Estimated by a model fitted to DFT

[ML-r2SCAN+rVV10] film of P6/mmm MgB₂(101̄1) on Pnnm PtGe₂(101): work of separation = 2.36 J/m²
[ML-r2SCAN+rVV10] Pm-3m BaSnO3(100) on Fd-3m MgRh2O4(100): work of separation = 2.46 J/m²
[ML-r2SCAN+rVV10] film of Cmmm BiTi₈O₇(010) on Im3̄m Ta(110): work of separation = 2.83 J/m²
[ML-r2SCAN+rVV10] film of P6/mmm LaGa₂(0001) on Pmmn Cu₃Sn(021): work of separation = 2.35 J/m²
[ML-r2SCAN+rVV10] film of P6₃/mmc Tb(0001) on Pm3̄n V₃Sn(111): work of separation = 3.34 J/m²
[ML-r2SCAN+rVV10] film of P4/mmm NbIr(101) on R3̄m LaCuO₂(011̄2) (remark: this method failed a lab check: work of separation): work of separation = 1.86 J/m²
[ML-r2SCAN+rVV10] film of Fm3̄m NdSe(100) on R3̄ Ba₂BiSbO₆(112̄0) (remark: this method failed a lab check: work of separation): work of separation = 1.88 J/m²
[ML-r2SCAN+rVV10] TiN(001) on TiB(101) (FeB structure) (remark: this method has passed no lab check, and failed one on pairs that react): work of separation = 2.57 J/m²